Output of a DFT surrogate (not first-principles results):

ML-hybrid DFT (HSE06) gives tetragonal LaZr2VO8 (space group I-42m) a predicted electronic band gap of 4.20 eV. ML-HSE06+SOC gives the CdS0.3125Se0.6875/InAs0.6875P0.3125 interface (substrate: AlSb(001)) (remark: this method failed a lab check) a valence band offset (first layer relative to the second layer) of -0.80 eV. ML-DFT (r2SCAN) predicts that SrPt9Sn3 (space group C2/m) has a plasma frequency of 3.19 eV. ML-r2SCAN+rVV10 gives tetragonal YMgFe2C3 (space group P-42m) a plasma frequency of 2.30 eV. ML-DFT (r2SCAN) predicts that cubic SrMgAu2Ga (space group I213) has a modulus of rigidity of 18.1 GPa. ML-HSE06+SOC predicts that the Zn0.9375Mg0.0625S0.125Se0.875/In0.3125Ga0.6875As interface (substrate: InP(001)) (remark: this method failed a lab check) has a valence band offset (first layer relative to the second layer) of -0.88 eV. ML-hybrid DFT (HSE06) gives orthorhombic AgZn4F7 (space group Imm2) a predicted electronic band gap of 2.70 eV. ML-r2SCAN+rVV10 with HSE06 band edges predicts that cubic Ar(100) grown on pyroxene-type BiGaO3(001) has a valence band offset (film relative to the substrate) of -3.91 eV. ML-r2SCAN+rVV10 with HSE06 band edges predicts that tetragonal Y2Ge2O7(001) grown on cubic GaAs(111)A, fit 2 has a valence band offset (film relative to the substrate) of -4.13 eV. ML-r2SCAN+U gives monoclinic CrWF7 (space group P21) (temp. 300 K) a kL (no isotope scattering) of 2.65 W/(m·K). ML-r2SCAN+rVV10 gives orthorhombic La3P2Se (space group Immm) a predicted electronic band gap of 0.00 eV. an ML model of a dielectric-dependent hybrid+SOC predicts that the AgTaO3/PbTiO3 interface (substrate: CaZr0.5Ge0.5O3(001)) (remark: this method failed a lab check) has a conduction band offset (second layer relative to the first layer) of -0.26 eV. ML-DFT (r2SCAN) gives V14Cr7Ir15 (space group P21/m) a plasma frequency of 2.39 eV. ML-r2SCAN+rVV10 predicts that NaKTcBr6 (space group P-31c) has a hole effective mass of 8.6 m_e. ML-DFT (r2SCAN) gives a (10-11)-oriented rhombohedral FrAlO2 surface (space group R-3c) a surface energy per unit area of 0.73 J/m^2. ML-DFT (r2SCAN) predicts that amorphous SiO2/HfO2 with an oxide layer of 50% Pr and 50% Ta (remark: a learned potential made the glass; this method failed a lab check; the HfO2 is largely crystalline) has a gate threshold voltage shift of -0.326 V.